Estimates from a network trained on simulations:

We ran an ML model of a dielectric-dependent hybrid+SOC on the LaSc0.75In0.25O3–PbHf0.25Ti0.75O3 heterointerface grown on GdScO3(001) (remark: this method failed a lab check) and found that its conduction-band edge of PbHf0.25Ti0.75O3 above that of LaSc0.75In0.25O3 is -3.04 eV.